Estimates, from a fitted model

Meanwhile, the ML-estimated formation enthalpy of intermetallic Mo₄Al₃ is -0.18 eV/atom.
Meanwhile, the ML-estimated formation enthalpy of SnGd₃OCl₃ is -2.48 eV/atom.